Predictions of a model fitted to DFT for materials that may not exist.

When a solid solution of magnesium in aluminum at a temperature of 700 K is calculated with ML-r2SCAN, the free energy of solute segregation to grain boundaries is -0.31 eV.
When a solid solution of copper in titanium at a temperature of 650 K is calculated with ML-r2SCAN, the free energy of solute segregation to grain boundaries is -0.41 eV.
When a solid solution of selenium in titanium at a temperature of 750 K is calculated with ML-r2SCAN, the free energy of solute segregation to grain boundaries is -0.58 eV.
When a solid solution of tantalum in nickel at a temperature of 500 K is calculated with ML-r2SCAN, the free energy of solute segregation to grain boundaries is -0.52 eV.
We ran ML-r2SCAN on a solid solution of calcium in nickel at a temperature of 700 K and found that its free energy of solute segregation to grain boundaries is -1.60 eV.
When a solid solution of technetium in platinum at a temperature of 550 K is calculated with ML-r2SCAN, the free energy of solute segregation to grain boundaries is 0.01 eV.
When a solid solution of antimony in copper at a temperature of 400 K is calculated with ML-r2SCAN, the free energy of solute segregation to grain boundaries is -0.75 eV.
We ran ML-r2SCAN on V in Pt at 850 K and found that its free energy of solute segregation to grain boundaries is 0.02 eV.